Machine-learning estimates, not calculations

Hf0.5Zr0.5O2 in hafnia's polar orthorhombic form, with Hf and Zr in alternate (001) planes, Cu at a site normally held by Zr next to one In atom in place of a host Zr atom; surrogate HSE06; pair binding energy (Cu_Zr(0) + In_Zr(0) → Cu_Zr–In_Zr(0)) 0.9 eV